Estimates for ideal, clean interfaces

| formula | theory | remark | interfacial work of separation [J/m2] |
|---|---|---|---|
| Na (110)/rhombohedral LaAlO3 (11-20) | ML-r2SCAN+rVV10 | this method failed a lab check: work of separation | 0.7 |
| Al (100)/Si (110) | ML-r2SCAN+rVV10 | this method failed a lab check: work of separation | 2.09 |
| P4/mbm V3B2(100) on P4/nmm PrOBr(001) | ML-r2SCAN+rVV10 | this method failed a lab check: work of separation | 0.89 |
| hexagonal MoS2 (0001)/monoclinic Ga2O3 (100) | ML-r2SCAN+rVV10 | - | 0.36 |
| NdCd (110)/TaON (100) | ML-r2SCAN+rVV10 | this method failed a lab check: work of separation | 1.77 |
| Pt3Si (110)/Na3Sb (10-10) | ML-r2SCAN+rVV10 | this method failed a lab check: work of separation | 1.36 |
| R-3m TlBiTe2(10-14) on Fd-3m Si(110) | ML-r2SCAN+rVV10 | - | 1.22 |
| CuZn (110)–α-cristobalite-type SiO2 (001) interface | ML-r2SCAN+rVV10 | this method failed a lab check: a work of adhesion's change between two substrates | 1.51 |
| BaGeO3 (001)/Te (10-10) | ML-r2SCAN+rVV10 | - | 0.43 |
| Ti2O (0001)/InTe (111) | ML-r2SCAN+rVV10 | - | 2.51 |
| NiTe2 (0001)/MoN (10-11) | ML-r2SCAN+rVV10 | - | 1.6 |
| BiTi8O7 (010)/trigonal La2O3 (0001) | ML-r2SCAN+rVV10 | this method failed a lab check: work of separation | 1.41 |
| In (001)/Ir2P (111) | ML-r2SCAN+rVV10 | - | 2.51 |
| Ni (111)–Li2O (110) interface | ML-r2SCAN+rVV10 | this method failed a lab check: a work of adhesion's change between two substrates | 1.37 |
| BaPd (010)/MgCu2 (100) | ML-r2SCAN+rVV10 | - | 1.45 |
| Ru (10-11)/Rh (110) | ML-r2SCAN+rVV10 | - | 4.91 |
| I4/mmm Pt2Si(112) on P-43n Ag3PO4(100) | ML-r2SCAN+rVV10 | this method failed a lab check: work of separation | 1.69 |
| β-Co (110)/LaOS (201) | ML-r2SCAN+rVV10 | this method failed a lab check: work of separation | 1.78 |
| P21/c MoO2(100) on Pnma PtGe(001) | ML-r2SCAN+rVV10 | - | 1.14 |
| CoSi (111)/CaAg (010) | ML-r2SCAN+rVV10 | - | 2.36 |
| Ag (110)/La10Si8O3 (10-10) | ML-r2SCAN+rVV10 | - | 1.89 |
| Mo3Te4 (01-12)/LiZnN (100) | ML-r2SCAN+rVV10 | this method failed a lab check: work of separation | 0.66 |
| Pmmn Cu3Sn(001) on Fm-3m ThP(100) | ML-r2SCAN+rVV10 | - | 1.62 |
| I4/mmm Y2BiO2(101) on Fm-3m Al(110) | ML-r2SCAN+rVV10 | - | 1.26 |
| Hf2Ge (211)/WSi2 (101) | ML-r2SCAN+rVV10 | - | 3.6 |
| Pm-3m ZrRu(111) on Fm-3m Th(111) | ML-r2SCAN+rVV10 | - | 3.9 |
| ZnTiO3 (0001)/SnS (100) | ML-r2SCAN+rVV10 | - | 0.61 |
| Hf2Si (211)/WSe2 (0001) | ML-r2SCAN+rVV10 | this method failed a lab check: work of separation | 0.83 |
| P42/mnm SnO2(101) on P-3m1 La2O3(01-11) | ML-r2SCAN+rVV10 | - | 1.56 |
| Nb2O5 (100)/NaBiO3 (0001) | ML-r2SCAN+rVV10 | - | 0.38 |
| CrB4 (101)/hexagonal GaN (11-20) | ML-r2SCAN+rVV10 | this method failed a lab check: work of separation | 3.15 |
| P4/mmm TiAlN2(001) [rock salt (100)] on Pa-3 PdAs2(110) | ML-r2SCAN+rVV10 | - | 1.77 |